At the ML-r²SCAN level, RbZn2(BO3)Cl2 (space group R32) shows a maximum longitudinal piezoelectric voltage coefficient of 61 mV m/N.
According to ML-r²SCAN, Sr2CaP6 (space group R3m) has a maximum longitudinal piezoelectric voltage coefficient of 33 mV m/N.
According to ML-r2SCAN+U and HSE06, CrZrSbO6 (space group P312) has a maximum longitudinal piezoelectric voltage coefficient of 6 mV m/N.
At the ML-r2SCAN and HSE06 level, Li2TiSiSe4 (space group Pmn21) shows a maximum longitudinal piezoelectric voltage coefficient of 66 mV m/N.
According to ML-r2SCAN+rVV10 and r2SCAN, Tl3Ag3Ta2S8 (space group C2) has a maximum longitudinal piezoelectric voltage coefficient of 84 mV m/N.
At the ML-r2SCAN+U and HSE06 level, Ca3ZrAl2Si3O14 (space group Cc) shows a maximum longitudinal piezoelectric voltage coefficient of 35 mV m/N.
At the ML-r²SCAN level, Zr3O3As2 (space group Cm) shows a maximum longitudinal piezoelectric voltage coefficient of 26 mV m/N.
At the ML-r²SCAN level, Ag3In2YSe6 (space group I-4) shows a maximum longitudinal piezoelectric voltage coefficient of 91 mV m/N.
According to ML-r2SCAN+U and HSE06, Nb4NiO12 (space group P1) has a maximum longitudinal piezoelectric voltage coefficient of 61 mV m/N.
At the ML-r2SCAN and HSE06 level, SrCoOSe (space group P63mc) shows a maximum longitudinal piezoelectric voltage coefficient of 39 mV m/N.
According to ML-r2SCAN+rVV10 and r2SCAN, Li2SnSe2S (space group Cmc21) has a maximum longitudinal piezoelectric voltage coefficient of 87 mV m/N.
At the ML-r2SCAN+rVV10 and r2SCAN level, ZnInAlTeSe3 (space group P1) shows a maximum longitudinal piezoelectric voltage coefficient of 42 mV m/N.